Output of a DFT surrogate for materials that may not exist (not calculations)

ML-r²SCAN with HSE06 band edges gives CrGe on top of AlN (0001) (remark: this method failed a lab check) an n-type Schottky barrier of 2.28 eV.
ML-r²SCAN with HSE06 band edges predicts that ScRh3 on top of F-terminated diamond (111) (remark: this method failed a lab check) has an n-type Schottky barrier of 0.70 eV.
ML-r²SCAN with HSE06 band edges gives PdCu on GaAs(110) (remark: this method failed a lab check) an n-type Schottky barrier of 0.66 eV.
ML-r²SCAN with HSE06 band edges gives W2B on top of InAlP2 (001) (remark: this method failed a lab check) an n-type Schottky barrier of 1.03 eV.